None of the values below was calculated or measured; each is a machine-learned estimate of what the named method would yield. Some random noise has been added.

The entry for a layer of Pb(111) on a substrate of B-ended aluminium diboride-type VB2(0001) with 2.9 atoms/nm² of H sandwiched between them (remark: not checked against measurements) records the estimated r2SCAN relaxed separation energy per unit area as 0.7 J/m².
For CuZn(110) deposited over an amount of S equivalent to 0.56 ML on CoSi(110) (FeSi structure) (remark: not checked against measurements), the relaxed separation work at the estimated r2SCAN level of theory is about 0.87 J/m2.
With estimated r2SCAN, the relaxed work of separation (impurity left on the energetically preferred surface) for Ni(001) deposited over 8.8e14 N atoms per square centimetre on MgO(001) (rock salt structure) (remark: not checked against measurements) is 0.4 J/m2.
Going by estimated r2SCAN, the relaxed separation work for In(101) on Ta-ended Ta2N(0001) (ε-Fe2N structure) with 0.85 ML of B where the two meet (remark: not checked against measurements) should be 2.0 J/m².
Applied to the Pb(001)/anti-rutile-type Ti2N(111) boundary decorated with 4.2 atoms/nm² of Cl (remark: not checked against measurements), estimated r2SCAN gives the impurity-modified work of separation as 0.12 J/m².
[estimated r2SCAN] The relaxed work of separation (impurity left on the energetically preferred surface) for Al3Sc(111) bonded to C54-type TiSi2(111) with N at 9.6 atoms per nm² in between (remark: not checked against measurements) is 1.1 J/m².
Method: estimated r2SCAN; property: relaxed separation work; structure: the Cu(001)/NiSi(011) (MnP structure) stack with 12.1 Zr atoms per square nanometre between the layers (remark: not checked against measurements); value: 3.2 J/m2.
The entry for a film of NiAl(110) on β-YF3-type YF3(010) with Cr at an areal density of 9.6 nm^-2 at the interface (remark: not checked against measurements) records the estimated r2SCAN interfacial work of separation (both surfaces relaxed, impurity retained by the one that binds it more strongly) as about 0.72 J/m².
For a system consisting of Sb(0001) bonded to Ta2Si(101) (CuAl2 structure) with N at an areal density of 12.3 nm^-2 in between (remark: this method has passed no lab check, and failed one on pairs that react), the estimated r2SCAN+rVV10 relaxed film-substrate work of separation is 0.2 J/m2.
The estimated r2SCAN+rVV10 prediction for the film-substrate work of separation (including relaxation, with the impurity remaining on the surface where it is more stable) of a layer of Rh(111) on a substrate of PtCoO2(01-12) (delafossite structure) with 8.7 atoms/nm² of B sandwiched between them (remark: this method has passed no lab check, and failed one on pairs that react) is 3.5 J/m².
Estimated r2SCAN predicts the relaxed separation work for the interface between Ta(110) and AlN(11-20) (wurtzite structure) containing an amount of Al equivalent to 3/4 ML (remark: not checked against measurements) to be 2.15 J/m2.
In the case of Nb(110) on SrO-ended SrTiO3(001) (cubic perovskite structure) with an amount of F equivalent to 0.20 ML trapped beneath the film (remark: not checked against measurements), the work of separation (relaxed separated slabs minus the joined interface, per unit area, with the impurity on its preferred side) from estimated r2SCAN is about 0.68 J/m2.
For the relaxed interfacial work of separation for an interface holding 7.5 Cl atoms per square nanometre between Rh(111) and β-NaFeO2-type LiGaO2(010) (remark: not checked against measurements), the estimated r2SCAN value is about 0.16 J/m².
The work of separation (relaxed, with the impurity staying on whichever surface gives the lower energy) for rock salt-type ZrC(001) coated with W(110), with a sheet density of 1.1e15 O atoms per cm² at the boundary (remark: this method has passed no lab check, and failed one on pairs that react), according to estimated r2SCAN+rVV10, is 1.1 J/m².
System: a film of Cr(110) on baddeleyite-type HfO2(-111) with an amount of Al equivalent to 0.57 ML at the interface (remark: not checked against measurements); functional: estimated r2SCAN; relaxed work of separation: about 1.17 J/m².
For reference, the estimated r2SCAN+rVV10 relaxed work of separation (impurity left on the energetically preferred surface) for an interface holding an amount of B equivalent to 0.43 ML between Ti(0001) and Ga-ended 211 MAX-type Ti2GaC(0001) (remark: this method has passed no lab check, and failed one on pairs that react) is about 3.5 J/m².
When an interface holding Ti at 13.1 atoms per nm² between Pd(111) and corundum-type In2O3(11-20) (remark: not checked against measurements) is treated with estimated r2SCAN, the work of separation (relaxed, with the impurity staying on whichever surface gives the lower energy) is 3.6 J/m2.
At the estimated r2SCAN level, the work of separation (relaxed separated slabs minus the joined interface, per unit area, with the impurity on its preferred side) for the Ag(111)-on-Si-ended A15-type V3Si(111) interface carrying a sheet density of 3.5e14 Cl atoms per cm² (remark: not checked against measurements) is 0.3 J/m2.
